Ga3Na2Te5 in P-6, (0001) face
functional: ML-r2SCAN+rVV10
surface energy: 0.34 J/m2

UBi2Rb2S6 in C2/m
functional: ML-GW (G0W0 from r2SCAN)
estimated energy band gap: 2.17 eV

Bi2Au2Ca in I4/mmm, (001) face
functional: ML-r2SCAN+rVV10
WF: 4.21 eV

SnGeTe2Pb2S2 in Pm
functional: ML-HSE06
estimated energy band gap: 0.73 eV

Sc12Ga3IrPd4 in P-1
functional: ML-r2SCAN, quasi-harmonic to first order
αV/3 at 300 K (r2SCAN): 10.9 ppm/°C

PuAgH2Br8 in P-1, paired Ag-on-H and H-on-Ag antisites, charge: 0
functional: ML-r2SCAN+rVV10
antisite pair formation energy (nearby sites): 0.42 eV

Cu4MgSm in F-43m
functional: ML-r²SCAN
remark: 4f levels left out
estimated energy band gap: 0.00 eV

Pnnm NiSb2(010)/I4/mmm K2HgO2(001)
functional: ML-r2SCAN+rVV10
remark: this method failed a lab check
work of separation per unit area: 0.27 J/m2

amorphous Co30Fe40B30
functional: ML-r²SCAN
remark: a learned potential made the glass
ΔE_form: -0.03 eV atom⁻¹

Zn2S3 in Pmn21, Pm on S's site, in the growth that favours it most
functional: ML-r2SCAN+rVV10 with HSE06 band edges
remark: further charges may be stable
formation energy for EF in the middle of the band gap: 3.95 eV

Mg0.375Cd0.0625Zn0.5625O/GaN on In0.125Ga0.875N(0001)
functional: ML-HSE06 with spin–orbit coupling
remark: this method failed a lab check
conduction band offset ΔEc (positive if lower in Mg0.375Cd0.0625Zn0.5625O): -0.04 eV

lanthanum orthoniobate (LaNbO4) in C2/c, at 300 K
functional: ML-r²SCAN
isotopically pure lattice thermal conductivity: 2.76 W/m-K

Pt3Co on an a-HfSiO4 substrate, with 4.5 interfacial O atoms per nm²
functional: ML-r²SCAN
remark: a learned potential made the glass
unrelaxed work of adhesion: 1.24 J/m2

melt-quenched amorphous Sn-Hf-O (cation ratio Sn:Hf = 64:36)
functional: ML-r2SCAN+rVV10
remark: a learned potential made the glass
material density: 7.57 g cm⁻³

LiBiO2 in R-3m, at 300 K
functional: ML-r2SCAN+rVV10
isotopically pure lattice thermal conductivity: 2.23 W/m-K

Ca2AgBiS4 in Fmm2
functional: ML-HSE06
optical dielectric constant: 8.3

a-B2Sn2O7/4H-SiC
functional: ML-r2SCAN with hybrid band edges
remark: a learned potential made the glass; this method failed a lab check
conduction band offset ΔEc (positive if lower in 4H-SiC): -0.72 eV

LaAl4Zn2 in I4/mmm, neutral La vacancy, La-rich
functional: ML-r²SCAN
ΔEf: 2.93 eV

Mo2NiAl3Ca2O12 in Fm-3m, (100) face, from the bulk band edges
functional: ML-HSE06
VBM depth below vacuum: 4.53 eV

melt-quenched amorphous Ge-Se-Si-As (33 at.% Se, 21 at.% Si and 5 at.% As, balance Ge)
functional: ML-r2SCAN with HSE06's shift
remark: a learned potential made the glass; this method failed a lab check
estimated optical band gap (Tauc): 0.87 eV

BaLa2PtO5 in P4/mbm, V on Pt's site, in the growth that favours it most
functional: ML-r2SCAN with HSE06 band edges
remark: further charges may be stable
formation energy for EF in the middle of the band gap: 4.66 eV

melt-quenched amorphous S-Zr-Se (30 at.% Zr and 22 at.% Se, balance S)
functional: ML-r2SCAN+rVV10
remark: a learned potential made the glass
material density: 4.27 g cm⁻³

amorphous SiO2/HfO2 with a mixed-oxide dipole layer (75% Nd, 25% Zr)
functional: ML-r²SCAN
remark: a learned potential made the glass; this method failed a lab check; the HfO2 is largely crystalline
Vth change: -0.464 V

In2LaTe4 in R-3m
functional: ML-r2SCAN+rVV10
bulk modulus B0: 25.4 GPa